Estimates for ideal, clean interfaces

cubic BP(100) covered by cubic LaMg(100) / ML-r2SCAN+rVV10 (remark: this method failed a lab check: work of separation) / separation work 3.2 J/m^2
P6/mmm SrPd5(10-10) on P63/mmc Be(0001) / ML-r2SCAN+rVV10 / separation work 3.6 J/m^2
F-43m GaSb(100) on F-43m LiAlSi(110) / ML-r2SCAN+rVV10 / separation work 0.9 J/m^2
tetragonal Ag2BaGeS4(100) covered by orthorhombic RuB2(100) / ML-r2SCAN+rVV10 (remark: this method failed a lab check: work of separation) / separation work 1.5 J/m^2
cubic SrMg(100) covered by hexagonal PdTe(0001) / ML-r2SCAN+rVV10 / separation work 2.6 J/m^2
Im-3m Fe(110) on Fd-3m Fe3O4(110) / ML-r2SCAN+rVV10 / separation work 3.1 J/m^2
hexagonal YGa2(10-11) covered by hcp Os(10-11) / ML-r2SCAN+rVV10 / separation work 3.9 J/m^2
monoclinic LuNbO4(010) covered by cubic ZrN(100) / ML-r2SCAN+rVV10 (remark: this method failed a lab check: work of separation) / separation work 1.2 J/m^2